{"compound": "amorphous Zr44Fe40Nb16 oxide", "method": "ML-r2SCAN+rVV10", "remark": "a learned potential made the glass", "ρ [g/cm3]": 5.2}
{"compound": "amorphous Nb₁₈Te₄₅Se₃₇", "method": "ML-r2SCAN+rVV10", "remark": "a learned potential made the glass", "ρ [g/cm3]": 5.2}
{"compound": "amorphous 41.7Al₂O₃·15.7P₂O₅·23.6MgO·18.9SiO₂", "method": "ML-r2SCAN+rVV10", "remark": "a learned potential made the glass", "ρ [g/cm3]": 2.8}
{"compound": "amorphous 42.1SnO₂·40.9ZrO₂·17In₂O₃", "method": "ML-r2SCAN+rVV10", "remark": "a learned potential made the glass", "ρ [g/cm3]": 6.2}
{"compound": "amorphous 55.2ZnO·34.3SiO₂·10.5Ga₂O₃", "method": "ML-r2SCAN+rVV10", "remark": "a learned potential made the glass", "ρ [g/cm3]": 4.2}
{"compound": "amorphous Ni68Co32", "method": "ML-r²SCAN", "remark": "a learned potential made the glass", "ρ [g/cm3]": 9.0}
{"compound": "amorphous Co₇₄Y₉B₁₇", "method": "ML-r²SCAN", "remark": "a learned potential made the glass", "ρ [g/cm3]": 7.7}
{"compound": "amorphous Si₀.₇₇Ti₀.₂₃O₁.₄₇₉N₀.₃₄₇", "method": "ML-r2SCAN+rVV10", "remark": "a learned potential made the glass", "ρ [g/cm3]": 2.7}
{"compound": "amorphous Si71Ti29 oxide", "method": "ML-r2SCAN+rVV10", "remark": "a learned potential made the glass", "ρ [g/cm3]": 2.5}
{"compound": "amorphous La55Nb30Fe15 oxide", "method": "ML-r2SCAN+rVV10", "remark": "a learned potential made the glass", "ρ [g/cm3]": 5.7}
{"compound": "amorphous 60.9WO₃·14.9Li₂O·24.1HfO₂", "method": "ML-r2SCAN+rVV10", "remark": "a learned potential made the glass", "ρ [g/cm3]": 6.0}
{"compound": "amorphous 75WO₃·25SiO₂", "method": "ML-r2SCAN+rVV10", "remark": "a learned potential made the glass", "ρ [g/cm3]": 4.7}
{"compound": "amorphous Ta64Co29La7 oxide", "method": "ML-r2SCAN+rVV10", "remark": "a learned potential made the glass", "ρ [g/cm3]": 7.2}
{"compound": "amorphous Co₇₄Cu₆Si₇B₁₃", "method": "ML-r²SCAN", "remark": "a learned potential made the glass", "ρ [g/cm3]": 8.2}
{"compound": "amorphous Si₀.₃₉Al₀.₃₂La₀.₂₉O₀.₆₇₈N₀.₆₇₈", "method": "ML-r2SCAN+rVV10", "remark": "a learned potential made the glass", "ρ [g/cm3]": 4.3}
{"compound": "amorphous Ge₂₉Te₃₄Se₃₇", "method": "ML-r2SCAN+rVV10", "remark": "a learned potential made the glass", "ρ [g/cm3]": 4.8}
{"compound": "amorphous Al₀.₇₄La₀.₂₆O₁.₀₉₁N₀.₂₇₃", "method": "ML-r2SCAN+rVV10", "remark": "a learned potential made the glass", "ρ [g/cm3]": 4.2}
{"compound": "amorphous Al₀.₈₅Zn₀.₁₅O₀.₈₈₄N₀.₃₆₁", "method": "ML-r2SCAN+rVV10", "remark": "a learned potential made the glass", "ρ [g/cm3]": 3.4}
{"compound": "amorphous Ge₃₉As₆Te₁₉Se₃₆", "method": "ML-r2SCAN+rVV10", "remark": "a learned potential made the glass", "ρ [g/cm3]": 4.8}
{"compound": "amorphous Si42Sr31Al27 oxide", "method": "ML-r2SCAN+rVV10", "remark": "a learned potential made the glass", "ρ [g/cm3]": 3.2}
{"compound": "amorphous 66ZnO·31GeO₂·3WO₃", "method": "ML-r2SCAN+rVV10", "remark": "a learned potential made the glass", "ρ [g/cm3]": 5.2}
{"compound": "amorphous 46La₂O₃·54SnO₂", "method": "ML-r2SCAN+rVV10", "remark": "a learned potential made the glass", "ρ [g/cm3]": 6.3}
{"compound": "amorphous Al₂₂Ge₃₆Te₄₂", "method": "ML-r2SCAN+rVV10", "remark": "a learned potential made the glass", "ρ [g/cm3]": 5.0}
{"compound": "amorphous 87.6SiO₂·9.6Al₂O₃·2.8Ta₂O₅", "method": "ML-r2SCAN+rVV10", "remark": "a learned potential made the glass", "ρ [g/cm3]": 2.5}